Surrogate-model predictions

crystal & symmetry & system & functional & result \\
\hline
baddeleyite-type HfO2 & - & complex of an Y atom occupying a Hf site and an extra, interstitial Hf atom & ML-estimated HSE06 & complex binding energy for total charge -2 0.12 eV \\
4H-SiC & P63mc & Be on Si's site next to N on Si's site & surrogate HSE06 & fixed-charge binding energy (q = -1) 1.41 eV \\
cubic diamond (C) & - & K_C-Sn_C complex & estimated HSE06 & binding energy (positive if they attract) (K_C(0) + Sn_C(0) → K_C–Sn_C(0)) 4.32 eV \\
hafnon (HfSiO4) & - & nearest-neighbor pair of a V_O vacancy and a Zr atom occupying a Si site & ML-HSE06 & binding energy (positive if they attract) (Fermi level at the valence band's top) 0.87 eV \\
monoclinic ZrO2 & - & complex of Be substituting for Zr and a Hf atom occupying a Zr site & ML-predicted HSE06 & binding energy (positive if they attract) (Be_Zr(+2) + Hf_Zr(0) → Be_Zr–Hf_Zr(+2)) 0.03 eV \\
α-quartz SiO2 & - & first-neighbour pair formed by an interstitial Cu atom and the Ge-on-Si substitution & ML-estimated HSE06 & binding energy (positive if they attract) (Fermi level at mid-gap) 0.1 eV \\
CuAu-I ordered InGaAs2 & - & Ca on Ga's site next to F on As's site, an ordered alloy & estimated HSE06 & binding energy (positive if they attract) (Fermi level at mid-gap) 1.66 eV \\
SiGe, ordered as zinc blende (the real alloy is random) & - & O replacing a Si atom beside Ga at a Si site & ML-predicted HSE06 & binding energy (positive if they attract) (Ga_Si(-1) + O_Si(0) → Ga_Si–O_Si(-1)) 0.25 eV \\
quartz-type GeO2 & - & nearest-neighbor pair of a K atom at an interstitial site and Mg substituting for Ge & estimated HSE06 & binding energy for E_F pinned at the host's own trapped hole's level -0.11 eV \\
wurtzite AlN & P63mc & nearest-neighbour configuration of substitutional B on the Al site and substitutional As on the N site & ML-HSE06 & pair binding energy (As_N(0) + B_Al(0) → As_N–B_Al(0)) 1.19 eV \\
alpha-Al2O3 & R-3c & iron atom occupying an aluminum site beside carbon on the oxygen site & ML-HSE06 & Fermi-level-dependent binding energy at the valence band's top -1.04 eV \\
2H-MoS2 & - & Ta_Mo substitutional defect next to substitutional Ti on the Mo site & surrogate HSE06 & fixed-charge binding energy (q = -2) -0.48 eV \\
zinc-blende GaSb & - & 1NN complex of N at a site normally held by Sb with Se substituting for Sb & surrogate HSE06 & energy lowering upon pairing, N_Sb(0) + Se_Sb(+1) → N_Sb–Se_Sb(+1) 0.02 eV \\
anatase TiO2 & - & Cl occupying one O site immediately neighbouring the Ti monovacancy & surrogate HSE06 & energy lowering upon pairing, Cl_O(+1) + v_Ti(-2) → Cl_O–v_Ti(-1) 1.98 eV \\
B4 ZnO & - & interstitial Cl beside Fe substituting for Zn & ML-predicted HSE06 & stabilization energy of the pair in Fe_Zn(0) + Cl_i(+1) → Fe_Zn–Cl_i(+1) 0.38 eV \\
diamond-cubic Ge & - & Si atom occupying a Ge site paired with Te replacing a Ge atom & ML-predicted HSE06 & neutral-state association energy -0.08 eV \\
wurtzite BeO & - & Mg_Be-Mo_Be complex & estimated HSE06 & neutral complex dissociation energy 0.36 eV \\
bixbyite In2O3 & Ia-3 & single In vacancy and the S_O substitutional defect side by side & estimated HSE06 & binding energy of the +2 complex 4.68 eV \\
diamond cubic Si & Fd-3m & interstitial Be atom and the In_Si substitutional defect side by side & ML-estimated HSE06 & binding energy (positive if they attract) (In_Si(-1) + Be_i(0) → In_Si–Be_i(-1)) 0.27 eV \\
β-Ga2O3 & - & extra, interstitial C atom paired with a F interstitial & ML-estimated HSE06 & charge-neutral pair binding energy 2.94 eV \\
alpha-GaN & - & Lu on Ga's site next to interstitial Mn & ML-estimated HSE06 & fixed-charge binding energy (q = +3) 0.23 eV \\
rutile SnO2 & - & Zn at a site normally held by Sn as a nearest neighbour of one Cu atom in an interstitial position & ML-predicted HSE06 & pair binding energy (Zn_Sn(-2) + Cu_i(+1) → Zn_Sn–Cu_i(-1)) 1.69 eV \\
zinc-blende GaP & - & Cu_Ga-S_P complex & ML-estimated HSE06 & binding energy of the -1 complex 1.15 eV \\
ZB InP & - & Ca_In-Na_In pair & surrogate HSE06 & binding energy (attraction positive) for Ca_In(-1) + Na_In(-2) → Ca_In–Na_In(-3) -0.62 eV \\
zinc-blende ZnSe & - & substitutional W on the Zn site directly beside substitutional Sc on the Zn site & ML-HSE06 & binding energy of the pair in charge state 0 0.46 eV \\
cubic BAs & F-43m & Sn_B substitutional defect and the Cd-on-B substitution on neighbouring sites & ML-estimated HSE06 & binding energy (positive if they attract) (Cd_B(-1) + Sn_B(+1) → Cd_B–Sn_B(0)) 0.13 eV \\
bixbyite Y2O3 & - & Al on Y's site next to interstitial Fe & surrogate HSE06 & binding energy (positive if they attract) (between neutral defects) 0.62 eV \\
beta-Si3N4 & P63/m & nearest-neighbor pair of substitutional Se on the N sublattice and a Mg atom occupying a Si site & ML-HSE06 & binding energy (positive if they attract) (Mg_Si(-2) + Se_N(+1) → Mg_Si–Se_N(-1)) 1.66 eV \\
rhombohedral perovskite LaAlO3 & - & complex of Zn occupying one La site and substitutional Si on the Al site at nearest-neighbour separation & ML-HSE06 & energy gain upon Si_Al(+1) + Zn_La(+1) → Si_Al–Zn_La(+2) 0.09 eV \\
rock-salt MgO & - & Sn_Mg substitutional defect directly beside the Cl interstitial & ML-estimated HSE06 & energy released by the reaction Sn_Mg(+2) + Cl_i(0) → Sn_Mg–Cl_i(+2) 0.11 eV \\
2H-WS2 & P63/mmc & nearest-neighbor pair of a Ni atom at an interstitial site and Nb in place of one W atom & estimated HSE06 & binding energy for all-neutral constituents 1.25 eV \\
ZB GaAs & - & nearest-neighbor pair of a Zn_Ga substitution and Ti substituting for Ga & ML-predicted HSE06 & binding energy (positive if they attract) (between neutral defects) 1.01 eV \\